Estimates for ideal, clean interfaces

Nb₂AlC(0001) grown on Al(110) by ML-estimated r²SCAN+rVV10 -> interfacial work of separation 3.71 J m⁻²